crystal  space group  system  functional  remark  result
mercury gallium sulfide (HgGa2S4)  #121  evaluated at temperature T = 300 K  ML-r²SCAN  -  lattice contribution to thermal conductivity in the isotopically pure limit 3.4 W/m-K
PtSi on amorphous ZrO2  -  -  ML-r²SCAN  a learned potential made the glass  unrelaxed interfacial separation energy per unit area 1.91 J/m2